# Neural-network predictions for real and hypothetical materials (not calculations)

## monolayer WSSe (Se side down) on Fe(100)
ML-r2SCAN+rVV10 results
unrelaxed interfacial cleavage energy: 0.9 J/m²